Output of a DFT surrogate for materials that may not exist (not first-principles results)

ML-HSEsol predicts that rhombohedral Al₂GaGe₂As₃ in R3m has a static dielectric constant ε0 of 11.7.
ML-DFT-r2SCAN predicts that triclinic Nb₂Sn₂O₇ in P1 has a static dielectric constant ε0 of 56.7.
ML-HSE06+D3 predicts that cubic Al₅Tl₃O₁₂ in Ia-3d has a static dielectric constant ε0 of 14.2.
ML-r2SCAN and r2SCAN+rVV10 gives triclinic C₂₄H₂₇NO₆ in P1 a static dielectric constant ε0 of 3.72.